| Formula | Method | Remark | Interface separation energy [J m⁻²] |
|---|---|---|---|
| Rh(111)/HfGeO₄(112) (scheelite type) stack | ML-r2SCAN+rVV10 | this method failed a lab check | 1.88 |
| Nb(110)/MgTiO₃(0001) (ilmenite type) stack | ML-r2SCAN+rVV10 | this method failed a lab check | 1.81 |
| CuPd(110)/Sc-terminated ScB₂(0001) (aluminium diboride type) stack | ML-r2SCAN+rVV10 | this method failed a lab check | 4.19 |
| Al₃Sc(111)/PdCoO₂(011̄1) (delafossite type) stack | ML-r2SCAN+rVV10 | this method failed a lab check | 3.38 |